Learned estimates of DFT results for real and hypothetical materials

| crystal | space group | functional | Drude plasma frequency [eV] |
|---|---|---|---|
| Sb4Sn | C2/m | ML-DFT (r2SCAN) | 6.89 |
| Pd5Hg2Si | Pbam | ML-DFT (r2SCAN) | 3.68 |
| Ta5VB12 | Cmmm | ML-DFT (r2SCAN) | 5.78 |
| KYPt₄ | P6̄m2, No. 187 | ML-DFT (r2SCAN) | 4.14 |
| TiNb₂Mo₃ | Cmmm, No. 65 | ML-DFT (r2SCAN) | 7.25 |
| Sr₆Mn₅Al₃Ag₁₀ | P4mm, No. 99 | ML-DFT (r2SCAN) | 2.83 |
| MgAu4Ga2 | P63/mmc | ML-DFT (r2SCAN) | 6.54 |
| InPt₂Os₆ | C2/m, No. 12 | ML-DFT (r2SCAN) | 3.78 |
| Pd6CuGa2 | P42/mnm | ML-DFT (r2SCAN) | 4.91 |
| HfRuSi | Ima2, No. 46 | ML-DFT (r2SCAN) | 2.42 |
| MgHf₂ | Cmcm, No. 63 | ML-DFT (r2SCAN) | 2.95 |
| Mn₂Au₄Zn₃ | C2/m, No. 12 | ML-DFT (r2SCAN) | 5.18 |